Surrogate-model predictions

compound; theory; interfacial work of separation [J/m2]
cubic RbAu(110)/tetragonal CuGaSe2(101) stack; ML-r2SCAN+rVV10; 0.58
CrB-type TaB(111)/monoclinic MoO2(10-1) stack; ML-r2SCAN+rVV10; 2.93
monoclinic ZrTe3(001)/rhombohedral Pd20Te7(01-12) stack; ML-r2SCAN+rVV10; 0.95
P4/nmm ZrSiS(001) on P4/mbm Ta3B2(111); ML-r2SCAN+rVV10; 2.15
hexagonal Mg(10-10)/fcc Pt(100) stack; ML-r2SCAN+rVV10; 4.61
hexagonal Cd(0001)/hexagonal Pt2B(0001) stack; ML-r2SCAN+rVV10; 2.82
pyrite-type PdSb2(100)/L12 NbRh3(111) stack; ML-r2SCAN+rVV10; 2.69
Pm-3m ThRh3(100) on P63/mmc Tc(0001); ML-r2SCAN+rVV10; 4.76